Machine-learning estimates, not calculations

compound	theory	W_sep [J m⁻²]
Fm-3m Fe3Al(100) on C2/m CuAl(10-1)	ML-r2SCAN+rVV10	3.59